- SnBrCl [Pnma]: ML-r²SCAN+SOC spin splitting of the valence band 0.0 meV
- RbSr2ReN4 [Pmn21]: ML-r²SCAN+SOC spin splitting of the valence band 0.1 meV
- Sr3Zn3Te2O12 [Ia-3d]: ML-r²SCAN+SOC spin splitting of the valence band 0.0 meV
- S21H17ClFCu3O2 [P1]: ML-r²SCAN+SOC spin splitting of the valence band 1.4 meV
- AgNbO3 [R3c]: ML-r²SCAN+SOC spin splitting of the valence band 21.1 meV
- RbCaSiO3(OH) [P21]: ML-r²SCAN+SOC spin splitting of the valence band 0.2 meV
- C16H14P4Cl5N [Cmmm]: ML-r²SCAN+SOC spin splitting of the valence band 0.0 meV
- Na16TaNb7V8Se32 [P21]: ML-r²SCAN+SOC spin splitting of the valence band 0.8 meV
- Te3WO8 [P21/c]: ML-r²SCAN+SOC spin splitting of the valence band 0.0 meV
- SrBiO3Br [Pnma]: ML-r²SCAN+SOC spin splitting of the valence band 0.0 meV
- BaCdGeSe4 [Pc]: ML-r²SCAN+SOC spin splitting of the valence band 0.2 meV
- KVO3 [P-1]: ML-r²SCAN+SOC spin splitting of the valence band 0.0 meV
- CsLuGeS3 [P21/m]: ML-r²SCAN+SOC spin splitting of the valence band 0.0 meV
- N6H10O2Ru [Pnma]: ML-r²SCAN+SOC spin splitting of the valence band 0.0 meV
- K3Rb6Sr4Zn2Bi7 [P1]: ML-r²SCAN+SOC spin splitting of the valence band 11.1 meV
- BaMg2AsP [P3m1]: ML-r²SCAN+SOC spin splitting of the valence band 0.0 meV
- BiCd4O(ScO3)3 [Cm]: ML-r²SCAN+SOC spin splitting of the valence band 1.9 meV
- Fr2RbScBr6 [Fm-3m]: ML-r²SCAN+SOC spin splitting of the valence band 0.0 meV
- kukharenkoite-(La) (Ba2La(CO3)3F): ML-r²SCAN+SOC spin splitting of the valence band 0.0 meV
- Cs3Ge2Br4Sc3 [Imm2]: ML-r²SCAN+SOC spin splitting of the valence band 1.2 meV
- C7H10FN3O3Se [P-1]: ML-r²SCAN+SOC spin splitting of the valence band 0.0 meV
- InMo4Se8 [F-43m]: ML-r²SCAN+SOC spin splitting of the valence band 3.6 meV
- InF3 [Cmcm]: ML-r²SCAN+SOC spin splitting of the valence band 0.0 meV
- BiSc3O6 [Pca21]: ML-r²SCAN+SOC spin splitting of the valence band 1.2 meV